Properties predicted by machine learning for known or invented materials.

ML-r2SCAN with hybrid band edges run on a-Ti0.7Zr0.3O2/silicon interface (remark: a learned potential made the glass; this method failed a lab check) finished: CBO (Ti0.7Zr0.3O2 relative to Si) = 0.25 eV
ML-r2SCAN with HSE06 band edges run on Ni5Ga3–zinc selenide (001) interface (remark: this method failed a lab check) finished: Φ_Bn = 1.13 eV
ML-DFT (r2SCAN) run on (101)-oriented LaMnGe surface (space group P4/nmm, No. 129) finished: surface energy γ = 1.16 J/m²
ML-r2SCAN with hybrid band edges run on a-Si0.7Tm0.3O1.85/gallium nitride interface (remark: a learned potential made the glass; this method failed a lab check; 4f levels left out) finished: CBO (Si0.7Tm0.3O1.85 relative to GaN) = 3.31 eV
ML-r2SCAN+rVV10 run on bilayer MoCu2S4 (remark: this method failed a lab check) finished: interlayer separation energy = 0.282 J/m²
ML-r2SCAN+rVV10 run on I4/mmm Pa(110) on Pnma TiSi(110) (remark: this method failed a lab check) finished: work of interfacial separation = 3.11 J/m²
ML-DFT (r2SCAN) run on FrAg2AsO4 (space group I-42m, No. 121) finished: enthalpy of formation = -1.09 eV/atom
ML-r2SCAN, quasi-harmonic to first order run on Sm2O2(SO4) (space group C2/c, No. 15) finished: α_V/3 at 300 K (r2SCAN) = 10.7 10⁻⁶/K
ML-r2SCAN+rVV10 with HSE06 band edges run on P63/mmc Zr(10-11) on R-3c Al2O3(0001) (remark: this method failed a lab check) finished: Φ_Bn = 3.61 eV
ML-r2SCAN+rVV10 run on amorphous Ge12Se24Te64 (remark: a learned potential made the glass) finished: Young's modulus E = 17.7 GPa
ML-DFT (r2SCAN) run on SrSb4O11 (space group P6_322, No. 182) finished: electron effective mass = 0.33 mₑ
ML-r2SCAN with HSE06 band edges run on rhenium monosilicide–diamond (110) interface (remark: this method failed a lab check) finished: Φ_Bn = 4.52 eV
ML-DFT (r2SCAN) run on Ga on 3C-SiC(001) finished: interface energy = 1.59 J/m²
ML-r2SCAN+rVV10 run on tantalum nitride (10-10) [P-62m]/orthorhombic barium zirconate (010) interface (remark: this method failed a lab check) finished: work of interfacial separation = 2.76 J/m²
ML-hybrid DFT (HSE06) run on CaSe3 (space group Cmcm) finished: estimated energy gap = 0.00 eV
ML-hybrid DFT (HSE06) run on PbZnNiO4 (space group Imma, No. 74) finished: estimated energy gap = 1.45 eV
ML-r2SCAN+rVV10 run on (001)-oriented CaIrSi surface (space group P4/nmm, No. 129) finished: surface energy γ = 0.57 J/m²
ML-DFT (r2SCAN) run on Sr2PtPdO6 (space group P2_1/c, No. 14) finished: hole effective mass m_h* = 2.44 mₑ
ML-DFT (r2SCAN) run on Sc2IrSi3 (space group Cm, No. 8) finished: resistivity ρ at 300 K = 49 μΩ-cm
ML-DFT (r2SCAN) run on IrPtBe4 (space group P6_222, No. 180) finished: G = 110 GPa
ML-DFT (r2SCAN) run on Zr4CoPdP2 (space group Pm), neutral P vacancy, P-rich finished: defect formation energy = 4.47 eV
ML-DFT (r2SCAN) run on Ba6Ru3O12Cl2 (space group P-3m1), neutral O vacancy, O-rich finished: defect formation energy = 3.14 eV
ML-DFT (r2SCAN) run on Mo with Bi in solid solution (500 K) finished: intergranular segregation free energy = -1.65 eV
ML-DD-RSH-CAM run on magnesium zirconate (MgZrO3) (space group P2_1/c, No. 14), hydrogen interstitial (H(i)) (remark: further charges may be stable) finished: (+1/0) donor level above the valence band = 5.68 eV
ML-r2SCAN+rVV10 run on glassy Si0.61Al0.39O0.739N0.71 (remark: a learned potential made the glass) finished: mass density (ρ) = 2.92 g/cm^3
ML-r2SCAN with HSE06's shift run on amorphous As41Te48Se11 (remark: a learned potential made the glass; this method failed a lab check) finished: estimated optical gap E_opt from Tauc extrapolation = 0.77 eV
ML-r2SCAN+rVV10 run on Zr3SiO8 (space group C222, No. 21) finished: B_0 = 204 GPa
ML-DFT (r2SCAN) run on ScNb2Ni6Pt3 (space group P-31m, No. 162) finished: B_0 = 215 GPa
ML-DFT (r2SCAN) run on Li4PdZrO6 (space group R3c, No. 161) finished: clamped-ion permittivity ε_∞ computed with the r2SCAN functional = 5.08
ML-DFT (r2SCAN) run on LiAlF4 (space group Cmcm) finished: high-frequency dielectric constant = 1.93
ML-r2SCAN+rVV10 run on glassy B0.81Ge0.19O1.18N0.277 (remark: a learned potential made the glass) finished: mass density (ρ) = 2.40 g/cm^3
ML-r2SCAN+U run on RbCoMo2O8 (space group P-3) (remark: without LO-TO splitting) finished: top zone-centre optical mode = 980 cm-1